| crystal | method | free energy of segregation to grain boundaries [eV] |
|---|---|---|
| Al host with Hg solute at T = 700 K | ML-r²SCAN | -0.42 |
| Ni host with Te solute at T = 650 K | ML-r²SCAN | -0.93 |
| Pd host with Sb solute at T = 400 K | ML-r²SCAN | -0.42 |
| Cu host with Te solute at T = 550 K | ML-r²SCAN | -0.95 |
| Cu host with Sc solute at T = 500 K | ML-r²SCAN | -0.84 |
| Ta host with La solute at T = 450 K | ML-r²SCAN | -1.36 |
| Ag host with K solute at T = 500 K | ML-r²SCAN | -0.86 |
| Mo host with Sc solute at T = 400 K | ML-r²SCAN | -0.61 |
| Pt host with Li solute at T = 450 K | ML-r²SCAN | 0.00 |
| C in Ru at 800 K | ML-r²SCAN | -1.04 |
| Ag host with Fe solute at T = 600 K | ML-r²SCAN | -0.10 |
| Ti host with Cl solute at T = 500 K | ML-r²SCAN | -0.40 |
| Mg in Ti at 700 K | ML-r²SCAN | -0.17 |
| W host with Y solute at T = 600 K | ML-r²SCAN | -1.87 |
| Mo host with H solute at T = 750 K | ML-r²SCAN | -0.82 |
| Ru host with La solute at T = 500 K | ML-r²SCAN | -1.62 |